# A fitted model's guesses for real and hypothetical materials

| Compound | Space group | Functional | Predicted bandgap energy [eV] |
|---|---|---|---|
| Ca₁₀AlTi₈NbGe₁₀O₅₀ | No. 2 | ML-HSE06 | 4.5 |
| Na₂Ni₂Ge₂Te₇ | No. 147 | ML-HSE06 | 1.0 |